Output of a DFT surrogate for materials that may not exist (not first-principles results).

[ML-r2SCAN+rVV10] Li1 Te3 Th1 Tl1 (space group #63): compression modulus = 25.1 GPa
[ML-r2SCAN+rVV10 with HSE06 band edges] CuGa5Te8 (space group P-42m), Te vacancy, in the growth that favours it most (remark: further charges may be stable): formation energy with the Fermi level at midgap = 1.77 eV
[ML-DFT (r2SCAN)] SrMo2TeO9 (space group C2): ε∞ = 4.22
[ML-DFT (r2SCAN)] Al1 In1 Li2 S2 Se2 (space group #5): isotopically pure average lattice thermal conductivity at 300 K (r2SCAN, BTE) = 7.2 W/(m K)
[ML-DFT (r2SCAN)] Pd6Au2In (space group C2/m): compression modulus = 168 GPa
[ML-r2SCAN+rVV10] bilayer VOI2 (remark: this method failed a lab check): work of separation W_sep = 0.258 J/m^2
[ML-r2SCANh] O6 Pt1 Zr2 (space group #60): total (electronic + ionic) dielectric constant = 18.9
[ML-r2SCAN+rVV10] Sb–Te–S glass (46 at.% Sb, 48 at.% Te and 6 at.% S) (remark: a learned potential made the glass): ΔEf = 0.01 eV per atom
[ML-DFT (r2SCAN)] interface between PdSn and Cd2SeTe (110): interfacial energy γ = 0.74 J/m^2
[ML-r2SCAN+rVV10 with HSE06 band edges] TiAl (101) on SnO2 (101): Schottky barrier Φn = -0.37 eV
[ML-r2SCAN+rVV10] In2TeBr2Cl4 (space group I4/m): average electron effective mass = 0.98 m0
[ML-DFT (r2SCAN)] Rh6 Sb4 Y1 (space group #187): compression modulus = 169 GPa